formula & symmetry & case & method & remark & result \\
\hline
Ni$_8$Ge$_2$P & P6$_1$22, hexagonal & - & ML-r2SCAN meta-GGA & - & estimated band gap 0.0 eV \\
Pb3Al3Ge2SbO14 & P321 & Pb migration by the vacancy mechanism, charge: 2, path: the easiest & ML-HSE06 on a learned potential's paths & - & migration barrier 1.8 eV \\
MnGaSi2 & P4/mmm & - & ML-r2SCAN meta-GGA & - & estimated band gap 0.0 eV \\
(11$\bar{2}$2)-oriented AgHfAuGa surface & P$\bar{3}$, trigonal & - & ML-r2SCAN meta-GGA & - & work function 4.3 eV \\
GaSb–AlN$_{0.78}$O$_{0.33}$ interface & - & - & ML-r2SCAN with hybrid band edges & a learned potential made the glass; this method failed a lab check & electron barrier 1.5 eV \\
Al3Ta on amorphous HfO2 with 4.5 O/nm² between them & - & - & ML-r2SCAN meta-GGA & a learned potential made the glass; this method failed a lab check & effective work function 3.6 eV \\
(1 0 3)-oriented TlInS$_2$ surface & I$\bar{4}$2d, tetragonal & - & ML-r2SCAN meta-GGA & - & ionization energy 5.6 eV \\
amorphous Nb62Zr20Hf18 oxynitride with 47% N & - & - & ML-r2SCAN with HSE06's shift & a learned potential made the glass; this method failed a lab check & estimated Tauc gap 2.9 eV \\
SiAsTe3 & P21/m & (20-1) surface & ML-r2SCAN+rVV10 & - & work function 4.7 eV \\
La$_2$PtSn$_4$ & R$\bar{3}$m, rhombohedral & - & ML-r2SCAN meta-GGA & - & bulk modulus 69 GPa \\
Zn2CdCu6Sn3S12 & I-4 & Cu on Cd's site, in the growth that favours it most & ML-r2SCAN with HSE06 band edges & further charges may be stable & formation energy with Fermi level in mid gap 0.2 eV \\
ZrTaRu2PSe & P-4m2 & (100) surface & ML-r2SCAN meta-GGA & - & surface energy 1.8 J/m2 \\